Values estimated by a neural network (not first-principles results):

At the ML model of a dielectric-dependent hybrid with spin–orbit coupling level, β-Al1.25Ga0.75O3/β-Al1.5Ga0.5O3, (010) orientation, at the in-plane lattice constant of β-Ga2O3 (remark: this method failed a lab check) shows an electron barrier from the first layer into the second layer of 0.2 eV. According to ML-hybrid DFT (HSE06), In2CaI2Cl2 (C2/m) has an estimated band gap Eg of 3.2 eV. At the ML-DFT (r2SCAN) level, La2Pt6SnB (I4/mmm) shows an estimated band gap Eg of 0.0 eV. At the ML model of the study of adsorption in HSE06+D4 (starting from r²SCAN's structures) level, the (12-1) surface of ScBiS3 (Cc) shows a CO adsorption energy (HSE06+D4) of -0.6 eV.